C-type Gd$_2$O$_3$ (110)/monoclinic AlGa$_3$N$_4$ (010) [wurtzite (11-20)] heterostructure; ML-r²SCAN+rVV10 with HSE06 band edges (remark: 4f levels left out); barrier height for holes going from Gd$_2$O$_3$ to AlGa$_3$N$_4$: -1.2 eV
orthorhombic intermetallic SnIr$_5$ (No. 65); ML-r2SCAN; predicted band gap E$_g$: 0.0 eV